Learned estimates of DFT results for possibly hypothetical materials (not first-principles results):

We ran ML-r2SCAN on the (103) surface of tetragonal ZnCaO2 in I4/mmm, #139 (from the bulk band edges) and found that its ionization potential (IP) is 4.22 eV.
We ran ML-HSE06 on the (1-10) surface of triclinic SrH4P2O8 in P-1, #2 (from the bulk band edges) and found that its ionization potential (IP) is 8.67 eV.
When the (100) surface of orthorhombic Al4Te3 in Pnnm, #58 (from the bulk band edges) is calculated with ML-r2SCAN+rVV10, the ionization potential (IP) is 4.67 eV.
When the (011) surface of orthorhombic Al16Be7MgO32 in Pnma, #62 (from the bulk band edges) is calculated with ML-r2SCAN, the ionization potential (IP) is 7.62 eV.